HfO2 (110) (Fm-3m) on top of CuGaS2 (110) (I-42d)
functional: ML-r²SCAN+rVV10
remark: this method failed a lab check
ideal work of separation: 1.44 J m⁻²

Th3N4 (0001) (R-3m) on top of ZrSiO4 (110) (I4_1/amd)
functional: ML-r²SCAN+rVV10
remark: this method failed a lab check
ideal work of separation: 1.40 J m⁻²

Mo3B2 (110) (P4/mbm) on top of Ti (10-10) (P6_3/mmc)
functional: ML-r²SCAN+rVV10
remark: this method failed a lab check
ideal work of separation: 5.66 J m⁻²

Th3N4 (0001) (R-3m) on top of LaAlO3 (110) (Pm-3m)
functional: ML-r²SCAN+rVV10
remark: this method failed a lab check
ideal work of separation: 1.70 J m⁻²

Fm-3m CoSi2(111) on P4/nmm TmOI(001), fit 2
functional: ML-r²SCAN+rVV10
remark: this method failed a lab check
ideal work of separation: 0.25 J m⁻²

SnO2 (101) (P4_2/mnm) on top of BaGeF6 (11-20) (R-3m)
functional: ML-r²SCAN+rVV10
remark: this method failed a lab check
ideal work of separation: 0.72 J m⁻²

CoAl (110) (Pm-3m) on top of SrTiO3 (100) (Pm-3m)
functional: ML-r²SCAN+rVV10
remark: this method failed a lab check
ideal work of separation: 1.55 J m⁻²

PrOI (001) (P4/nmm) on top of CaCd2As2 (10-11) (P-3m1)
functional: ML-r²SCAN+rVV10
remark: this method failed a lab check
ideal work of separation: 0.26 J m⁻²

BaMg2P2 (0001) (P-3m1) on top of TiO2 (112) (I4_1/amd)
functional: ML-r²SCAN+rVV10
remark: this method failed a lab check
ideal work of separation: 0.79 J m⁻²

I4/mmm In(001) on I4/mmm Ba2HfS4(001)
functional: ML-r²SCAN+rVV10
remark: this method failed a lab check
ideal work of separation: 0.53 J m⁻²

V2GaC (0001) (P6_3/mmc) on top of CdS (100) (F-43m)
functional: ML-r²SCAN+rVV10
remark: this method failed a lab check
ideal work of separation: 3.32 J m⁻²

RuIn3 (100) (P4_2/mnm) on top of MgTi2O5 (110) (Cmcm)
functional: ML-r²SCAN+rVV10
remark: this method failed a lab check
ideal work of separation: 0.75 J m⁻²

ZrIr3 (110) (Pm-3m) on top of TaSe3 (10-1) (P2_1/m)
functional: ML-r²SCAN+rVV10
remark: this method failed a lab check
ideal work of separation: 1.99 J m⁻²

YMg (110) (Pm-3m) on top of Lu5Ge3 (0001) (P6_3/mcm)
functional: ML-r²SCAN+rVV10
remark: this method failed a lab check
ideal work of separation: 2.16 J m⁻²

ZrSi2 (021) (Cmcm) on top of CuBSe2 (110) (I-42d)
functional: ML-r²SCAN+rVV10
remark: this method failed a lab check
ideal work of separation: 0.97 J m⁻²

RbNdSe2 (0001) (R-3m) on top of La4Ti3O12 (0001) (R-3)
functional: ML-r²SCAN+rVV10
remark: this method failed a lab check
ideal work of separation: 0.55 J m⁻²

Pm-3m Ti3AlC(100) on Pm-3m SrTiO3(110), fit 2
functional: ML-r²SCAN+rVV10
remark: this method failed a lab check
ideal work of separation: 1.94 J m⁻²

Fm-3m MgS(100) on R3m InSe(0001)
functional: ML-r²SCAN+rVV10
remark: this method failed a lab check
ideal work of separation: 0.26 J m⁻²

Cu3NbSe4 (110) (P-43m) on top of CoAsS (120) (Pca2_1)
functional: ML-r²SCAN+rVV10
remark: this method failed a lab check
ideal work of separation: 0.88 J m⁻²

Cu2O (111) (Pn-3m) on top of Cu3Sn (001) (Pmmn)
functional: ML-r²SCAN+rVV10
remark: this method failed a lab check
ideal work of separation: 1.76 J m⁻²

La (0001) (P6_3/mmc) on top of LaSb5O12 (10-14) (R-3m)
functional: ML-r²SCAN+rVV10
remark: this method failed a lab check
ideal work of separation: 4.29 J m⁻²

P42/nmc ZrO2(100) on Fm-3m Rb2TeCl6(110), fit 2
functional: ML-r²SCAN+rVV10
remark: this method failed a lab check
ideal work of separation: 0.47 J m⁻²

LiCl (100) (Fm-3m) on top of NbP (001) (I4_1md)
functional: ML-r²SCAN+rVV10
remark: this method failed a lab check
ideal work of separation: 1.05 J m⁻²

SnS (100) (Pnma) on top of Sb2S3 (100) (Pnma)
functional: ML-r²SCAN+rVV10
remark: this method failed a lab check
ideal work of separation: 0.30 J m⁻²

CdSe (110) (F-43m) on top of ZnSnP2 (110) (I-42d)
functional: ML-r²SCAN+rVV10
remark: this method failed a lab check
ideal work of separation: 0.98 J m⁻²

Pt (100) (Fm-3m) on top of Sr4As2O (001) (I4/mmm)
functional: ML-r²SCAN+rVV10
remark: this method failed a lab check
ideal work of separation: 2.17 J m⁻²

HgIn (11-20) (R-3m) on top of CuGaSe2 (101) (I-42d)
functional: ML-r²SCAN+rVV10
remark: this method failed a lab check
ideal work of separation: 0.74 J m⁻²

GeS (100) (Pnma) on top of SrO (100) (Fm-3m)
functional: ML-r²SCAN+rVV10
remark: this method failed a lab check
ideal work of separation: 0.64 J m⁻²

NbAs2 (001) (C2/m) on top of Pb2ZrTiO6 (110) (I4mm) [perovskite (100)]
functional: ML-r²SCAN+rVV10
remark: this method failed a lab check
ideal work of separation: 1.94 J m⁻²

AlInP2 (112) (P-4m2) [zincblende (110)] on top of BaSnO3 (100) (Pm-3m)
functional: ML-r²SCAN+rVV10
remark: this method failed a lab check
ideal work of separation: 1.40 J m⁻²

TiN (100) (Fm-3m) on top of CuAlO2 (01-12) (R-3m)
functional: ML-r²SCAN+rVV10
remark: this method failed a lab check
ideal work of separation: 1.22 J m⁻²

P63/mmc Hf(10-10) on P-3m1 CaMg2N2(0001)
functional: ML-r²SCAN+rVV10
remark: this method failed a lab check
ideal work of separation: 2.01 J m⁻²